Machine-learning estimates, not calculations

When Fm-3m YH2(111) on P4/mmm NbIr(101) is calculated with estimated r²SCAN+rVV10, the W_sep is 2.57 J/m^2.
When rhombohedral ScAlCO(01-12) with an orthorhombic NiGe(011) overlayer is calculated with estimated r²SCAN+rVV10 (remark: this method failed a lab check: work of separation), the W_sep is 1.39 J/m^2.
When rutile-type IrO2(100) with a bct In(101) overlayer is calculated with estimated r²SCAN+rVV10, the W_sep is 2.24 J/m^2.
When cubic LaZn(111) with an orthorhombic CaAg(010) overlayer is calculated with estimated r²SCAN+rVV10, the W_sep is 1.43 J/m^2.
When face-centered cubic Pd(111) with a hexagonal Ti2InN(0001) overlayer is calculated with estimated r²SCAN+rVV10, the W_sep is 5.68 J/m^2.
We ran estimated r²SCAN+rVV10 on cubic HfB12(100) with an A15 Cr3Si(100) overlayer and found that its W_sep is 4.63 J/m^2.
When tetragonal RbN3(001) with a cubic CdSe(110) overlayer is calculated with estimated r²SCAN+rVV10, the W_sep is 0.57 J/m^2.
We ran estimated r²SCAN+rVV10 on trigonal TiTe2(0001) with a CsCl-type YAg(110) overlayer and found that its W_sep is 1.57 J/m^2.
We ran estimated r²SCAN+rVV10 on cubic Ir(111) with a cubic Fe4N(100) overlayer and found that its W_sep is 5.78 J/m^2.
We ran estimated r²SCAN+rVV10 on P31c Si3N4(10-10) on Fd-3m La2Hf2O7(110) and found that its W_sep is 2.12 J/m^2.
When V(110)/spinel-type ZnGa2O4(001) is calculated with estimated r²SCAN+rVV10 (remark: this method failed a lab check: a work of adhesion's change between two substrates), the W_sep is 2.49 J/m^2.
When cubic GaSb(110) with a cubic KBr(100) overlayer is calculated with estimated r²SCAN+rVV10, the W_sep is 0.17 J/m^2.
We ran estimated r²SCAN+rVV10 on Cu3Au(111) on W-ended WC(0001) (tungsten carbide structure) (remark: this method has passed no lab check, and failed one on pairs that react) and found that its W_sep is 3.96 J/m^2.
When cubic NbC(100) with an orthorhombic Pd3S(110) overlayer is calculated with estimated r²SCAN+rVV10, the W_sep is 2.24 J/m^2.
When tetragonal Zr2Si(001) with an orthorhombic PdSi(111) overlayer is calculated with estimated r²SCAN+rVV10, the W_sep is 3.87 J/m^2.
When P-AuBr(001) with an orthorhombic ZnSb(010) overlayer is calculated with estimated r²SCAN+rVV10, the W_sep is 0.19 J/m^2.
When pyrochlore Bi2Ru2O7(111) with a cubic CoSi2(111) overlayer is calculated with estimated r²SCAN+rVV10, the W_sep is 3.07 J/m^2.
When cubic PbS(100) with a trigonal TiS2(0001) overlayer is calculated with estimated r²SCAN+rVV10, the W_sep is 0.47 J/m^2.
We ran estimated r²SCAN+rVV10 on face-centered cubic Ni(100) with a cubic ScPt3(110) overlayer and found that its W_sep is 3.96 J/m^2.
When L21 Co2MnGe(110) with a hexagonal PtSn(10-10) overlayer is calculated with estimated r²SCAN+rVV10, the W_sep is 2.57 J/m^2.
We ran estimated r²SCAN+rVV10 on P-3m1 PtSe2(0001) on Cmcm ZrSi(111) and found that its W_sep is 1.08 J/m^2.
When Pm-3m YZn(100) on Cmc21 Y3GaO6(110) is calculated with estimated r²SCAN+rVV10 (remark: this method failed a lab check: work of separation), the W_sep is 1.54 J/m^2.
We ran estimated r²SCAN+rVV10 on cubic SrZrO3(100) with a cubic Laves phase ScNi2(111) overlayer (remark: this method failed a lab check: work of separation) and found that its W_sep is 2.55 J/m^2.
When orthorhombic CrB(111) with a cubic Mo3Ge(100) overlayer is calculated with estimated r²SCAN+rVV10, the W_sep is 4.02 J/m^2.
When Sb(0001) on ZnF2(110) (rutile structure) is calculated with estimated r²SCAN+rVV10 (remark: this method failed a lab check: a work of adhesion's change between two substrates), the W_sep is 0.33 J/m^2.
When cubic AlAs(110) with a tetragonal Ba2ZrO4(001) overlayer is calculated with estimated r²SCAN+rVV10, the W_sep is 0.66 J/m^2.
When P63/mmc Tm(0001) on P63/mmc ZrNi3(0001) is calculated with estimated r²SCAN+rVV10, the W_sep is 3.71 J/m^2.
We ran estimated r²SCAN+rVV10 on cubic CdS(100) with an orthorhombic FeP2(101) overlayer and found that its W_sep is 1.59 J/m^2.
When Na(110) on VC(001) (rock salt structure) is calculated with estimated r²SCAN+rVV10 (remark: this method has passed no lab check, and failed one on pairs that react), the W_sep is 1.13 J/m^2.
When Pm-3m LaSn3(110) on Fm-3m Cu(111) is calculated with estimated r²SCAN+rVV10, the W_sep is 1.95 J/m^2.
We ran estimated r²SCAN+rVV10 on cubic ZnTe(110) with an orthorhombic Pb3O4(110) overlayer and found that its W_sep is 0.32 J/m^2.
We ran estimated r²SCAN+rVV10 on tetragonal BaTiO3(100) with an orthorhombic Y3Ge5(011) overlayer (remark: this method failed a lab check: work of separation) and found that its W_sep is 1.99 J/m^2.